crystal & method & remark & band offset CBM(Hg$_{0.5}$Zn$_{0.5}$S$_{0.6875}$Se$_{0.3125}$) − CBM(In$_{0.1875}$Al$_{0.8125}$As$_{0.4375}$P$_{0.5625}$) [eV] \\
\hline
In0.1875Al0.8125As0.4375P0.5625/Hg0.5Zn0.5S0.6875Se0.3125 on GaAs(001) & ML-HSE06+SOC & this method failed a lab check & -0.94 \\